Surrogate-model predictions

{"compound": "WTe₂(001)/SrBi₂O₄(100)", "method": "ML-predicted r2SCAN+rVV10", "remark": "this method failed a lab check: work of separation", "work of separation [J/m²]": 0.27}
{"compound": "CuInSe₂(110)/CsBr(110)", "method": "ML-predicted r2SCAN+rVV10", "work of separation [J/m²]": 0.35}
{"compound": "MgPd(100)/RuO₂(101)", "method": "ML-predicted r2SCAN+rVV10", "work of separation [J/m²]": 2.82}
{"compound": "Zr(0001)/LuMg(100)", "method": "ML-predicted r2SCAN+rVV10", "work of separation [J/m²]": 2.73}
{"compound": "Sr₃SiO(100)/Ba₃As₁₄(010)", "method": "ML-predicted r2SCAN+rVV10", "work of separation [J/m²]": 0.78}
{"compound": "Ta(110)/BaAgP(0001)", "method": "ML-predicted r2SCAN+rVV10", "remark": "this method failed a lab check: work of separation", "work of separation [J/m²]": 0.79}
{"compound": "Pt(001) on Ni2Si(100) (Co2Si structure)", "method": "ML-predicted r2SCAN+rVV10", "remark": "this method has passed no lab check, and failed one on pairs that react", "work of separation [J/m²]": 4.13}
{"compound": "Im-3m Fe(110) on I-42d CuInS2(110)", "method": "ML-predicted r2SCAN+rVV10", "remark": "this method failed a lab check: work of separation", "work of separation [J/m²]": 1.87}
{"compound": "KH(100)/BiOCl(001)", "method": "ML-predicted r2SCAN+rVV10", "work of separation [J/m²]": 0.25}
{"compound": "Fm-3m Pt(100) on Pm-3m K3OI(100)", "method": "ML-predicted r2SCAN+rVV10", "remark": "this method failed a lab check: work of separation", "work of separation [J/m²]": 1.63}
{"compound": "Y₃Ge₄(001)/FePt(001)", "method": "ML-predicted r2SCAN+rVV10", "work of separation [J/m²]": 3.37}
{"compound": "V(110)/MgCu₂(100)", "method": "ML-predicted r2SCAN+rVV10", "work of separation [J/m²]": 3.59}
{"compound": "Ge(110)/Rb₂SnCl₆(110)", "method": "ML-predicted r2SCAN+rVV10", "work of separation [J/m²]": 0.71}
{"compound": "ZrGeO₄(001)/RuGe(100)", "method": "ML-predicted r2SCAN+rVV10", "work of separation [J/m²]": 1.32}
{"compound": "CuAu(101) on SnO2(100) (rutile structure)", "method": "ML-predicted r2SCAN+rVV10", "remark": "this method failed a lab check: a work of adhesion's change between two substrates", "work of separation [J/m²]": 0.89}
{"compound": "Ni₂In₃(10-10)/BeF₂(10-11)", "method": "ML-predicted r2SCAN+rVV10", "remark": "this method failed a lab check: work of separation", "work of separation [J/m²]": 0.53}
{"compound": "Pd₁₆S₇(110)/SiC₂N₄(110)", "method": "ML-predicted r2SCAN+rVV10", "remark": "this method failed a lab check: work of separation", "work of separation [J/m²]": 0.54}
{"compound": "AgLaOS(001)/Ba₂NF(10-14)", "method": "ML-predicted r2SCAN+rVV10", "work of separation [J/m²]": 1.6}
{"compound": "ScAs(100)/LiCl(100)", "method": "ML-predicted r2SCAN+rVV10", "remark": "this method failed a lab check: work of separation", "work of separation [J/m²]": 0.29}
{"compound": "Hf₂Te(001)/Li(100)", "method": "ML-predicted r2SCAN+rVV10", "work of separation [J/m²]": 1.05}
{"compound": "I-42d AgGaS2(101) on F-43m TiPtSn(110)", "method": "ML-predicted r2SCAN+rVV10", "work of separation [J/m²]": 1.69}
{"compound": "R-3m RbDyS2(11-20) on Fm-3m RbF(100)", "method": "ML-predicted r2SCAN+rVV10", "work of separation [J/m²]": 0.49}
{"compound": "Ag(001) deposited on β-YF3-type YF₃(001)", "method": "ML-predicted r2SCAN+rVV10", "remark": "this method failed a lab check: a work of adhesion's change between two substrates", "work of separation [J/m²]": 0.55}
{"compound": "YB₆(110)/BaNb₇O₉(001)", "method": "ML-predicted r2SCAN+rVV10", "work of separation [J/m²]": 1.59}